# Approximate values from a learned model for real and hypothetical materials (not first-principles results)

formula & symmetry & case & functional & result \\
\hline
monoclinic Sr$_{4}$RhS$_{8}$ & C2/m & temperature: 300 K & ML-r²SCAN & lattice thermal conductivity without isotope scattering 1.95 W m⁻¹ K⁻¹ \\
orthorhombic Mg$_{3}$NF$_{3}$ & C222$_{1}$ & temperature: 300 & ML-r²SCAN & Tr(κ$_{L}$)/3 of the isotopically pure material at 300 K (BTE, r2SCAN functional) 8.2 W m⁻¹ K⁻¹ \\
triclinic Sr$_{5}$Fe$_{4}$HgF$_{25}$ & P$\bar{1}$ & temperature: 300 K & ML-r²SCAN+U & lattice thermal conductivity without isotope scattering 1.03 W m⁻¹ K⁻¹ \\
Ca15Mg15Pb2O32 & I212121 & temperature: 300 & ML-r²SCAN & Tr(κ$_{L}$)/3 of the isotopically pure material at 300 K (BTE, r2SCAN functional) 4.5 W m⁻¹ K⁻¹ \\
Na2CeBiS4 & P2/m & at 300 K & ML-r²SCAN & lattice thermal conductivity without isotope scattering 1.94 W m⁻¹ K⁻¹ \\
orthorhombic MgSiF$_{6}$ & P2$_{1}$2$_{1}$2 & temperature: 300 K & ML-r²SCAN+U & lattice thermal conductivity without isotope scattering 6.0 W m⁻¹ K⁻¹ \\
orthorhombic VON & Aem2 & - & ML-r²SCAN & Tr(κ$_{L}$)/3 of the isotopically pure material at 300 K (BTE, r2SCAN functional) 16.2 W m⁻¹ K⁻¹ \\
orthorhombic Zn$_{7}$P$_{10}$ & Aea2 & - & ML-r²SCAN & Tr(κ$_{L}$)/3 of the isotopically pure material at 300 K (BTE, r2SCAN functional) 2.30 W m⁻¹ K⁻¹ \\
rhombohedral CdIn$_{4}$As$_{4}$Se & R3m & temperature: 300 K & ML-r²SCAN+rVV10 & lattice thermal conductivity without isotope scattering 10.1 W m⁻¹ K⁻¹ \\
rhombohedral Ca$_{3}$HfMnO$_{6}$ & R3m & temperature: 300 K & ML-r²SCAN+U & lattice thermal conductivity without isotope scattering 2.73 W m⁻¹ K⁻¹ \\
TlCaAsCl6 & P312 & at 300 K & ML-r²SCAN+rVV10 & lattice thermal conductivity without isotope scattering 0.51 W m⁻¹ K⁻¹ \\
orthorhombic Ca$_{2}$SeF$_{2}$ & F222 & temperature: 300 K & ML-r²SCAN & lattice thermal conductivity without isotope scattering 2.93 W m⁻¹ K⁻¹ \\